Surrogate-model predictions

Calculations on Zr migration by the vacancy mechanism in ZnO (P63mc) (wurtzite, on Zn's site, paired with a vacancy of Zn, charge 0) with ML-predicted hybrid DFT (HSE06) yield a migration barrier of 1.54 eV.